ML estimates for materials that may not exist.

tetragonal Pb<sub>3</sub>O<sub>4</sub>, vacant O site (VO)
functional: ML-DD-RSH-CAM
remark: further charges may be stable
(+1/0) charge transition level above the VBM: 1.63 eV

Cd<sub>2</sub>PtSnO<sub>6</sub> (space group Fmm2)
functional: ML-DFT (r2SCAN)
shear modulus: 60 GPa